ML-r²SCAN+rVV10 predicts that the Cu (110)/1L PdS2 junction has an unrelaxed separation energy per unit area of 1.32 J/m2.

ML-r²SCAN with HSE06 band edges predicts that antisite nitrogen on the carbon sublattice (N_{C}) in monoclinic NaC2O3N2H3 in P21/m (in the growth that favours it most) (remark: further charges may be stable) has a midgap formation energy of 1.62 eV.

ML-r²SCAN+rVV10 gives a-La0.75Ga0.25O1.5 (remark: a learned potential made the glass) an E of 80 GPa.

ML-DFT (r2SCAN) gives Pt3Al13 in R3c a plasma energy ħω_p of 2.97 eV.